## MgS0.875Te0.125/ZnS0.5Se0.25Te0.25 on Ge(110)
ML-HSE06 with spin–orbit coupling results
remark: this method failed a lab check
VBM of MgS0.875Te0.125 relative to ZnS0.5Se0.25Te0.25: -0.85 eV

## In0.25Ga0.75As/In0.25Al0.75As0.6875Sb0.3125 on In0.875Al0.125As(001)
ML-HSE06 with spin–orbit coupling results
remark: this method failed a lab check
VBM of In0.25Ga0.75As relative to In0.25Al0.75As0.6875Sb0.3125: 0.21 eV

## In0.125Al0.4375Ga0.4375Sb/InGaAs (62.5% In) interface on AlAs0.875Sb0.125(110)
ML-HSE06 with spin–orbit coupling results
remark: this method failed a lab check
VBM of In0.125Al0.4375Ga0.4375Sb relative to In0.625Ga0.375As: 0.78 eV

## HgMgSe (56.25% Hg)/InPSb (37.5% Sb) interface on ZnTe(001)
ML-HSE06 with spin–orbit coupling results
remark: this method failed a lab check
VBM of Hg0.5625Mg0.4375Se relative to InP0.625Sb0.375: -0.91 eV